Machine-learning estimates for materials that may not exist (not first-principles results).

ML-r²SCAN gives amorphous Si88Co12 oxynitride with 50% N (remark: a learned potential made the glass) a DC dielectric constant of 6.92.

ML-r²SCAN gives Si-Zr-Sc-O glass (cation ratio Si:Zr:Sc = 68:21:11) (remark: a learned potential made the glass) a DC dielectric constant of 7.03.

ML-r²SCAN predicts that amorphous Si63Sn28C9 oxide (remark: a learned potential made the glass) has a DC dielectric constant of 5.80.

ML-r²SCAN predicts that B-Pb-Ba-O glass (cation ratio B:Pb:Ba = 66:24:10) (remark: a learned potential made the glass) has a DC dielectric constant of 9.9.